# Predictions of a model fitted to DFT for real and hypothetical materials (not simulated directly)

Task: estimate the ML-r²SCAN+rVV10 result for the (10-1) surface plane of ordered Bi<sub>2</sub>Te<sub>2.5</sub>Se<sub>0.5</sub> in P2/m, no. 10.
Answer: valence band maximum below the vacuum level 5.11 eV

Q: What does ML-r2SCAN give for the (001) surface plane of silicon diselenide (SiSe<sub>2</sub>) in Pnma, no. 62?
A: The valence band maximum below the vacuum level is 5.91 eV.

Task: estimate the ML-r2SCAN result for the (100) surface plane of strontium nitride hydride (Sr<sub>2</sub>NH) in Fd-3m, no. 227.
Answer: valence band maximum below the vacuum level 2.75 eV

Q: What does ML-r²SCAN+rVV10 give for the (101) surface plane of BaZnTiSe<sub>4</sub> in P4/nbm, no. 125?
A: The valence band maximum below the vacuum level is 5.70 eV.

Task: estimate the ML-r2SCAN result for the (11-20) surface plane of Ca<sub>3</sub>Mg<sub>8</sub>V(PO<sub>4</sub>)<sub>8</sub> in P-3, no. 147.
Answer: valence band maximum below the vacuum level 3.40 eV

Task: estimate the ML-r2SCAN result for the (11-20) surface plane of CsNbTe<sub>2</sub> in R3m, no. 160.
Answer: valence band maximum below the vacuum level 3.00 eV

Task: estimate the ML-r2SCAN result for the (111) surface plane of thulium borate (TmBO<sub>3</sub>) in P-1, no. 2 (remark: 4f levels left out).
Answer: valence band maximum below the vacuum level 6.61 eV

Task: estimate the ML-r²SCAN+U result for the (0001) surface plane of Ca<sub>6</sub>ZrNi<sub>4</sub>F<sub>24</sub> in R-3, no. 148.
Answer: valence band maximum below the vacuum level 7.75 eV

Task: estimate the ML-r2SCAN result for the (100) surface plane of AuZnPS<sub>4</sub> in I-4, no. 82.
Answer: valence band maximum below the vacuum level 6.16 eV

Task: estimate the ML-r2SCAN result for the (130) surface of KLu2CuSe4 in Cmcm.
Answer: valence band maximum below the vacuum level 4.49 eV

Q: What does ML-r²SCAN+rVV10 give for the (010) surface of Na2CuP in Cmcm?
A: The valence band maximum below the vacuum level is 2.59 eV.

Task: estimate the ML-r²SCAN+rVV10 result for the (510) surface of Rb4SiO4 in P42/n.
Answer: valence band maximum below the vacuum level 2.54 eV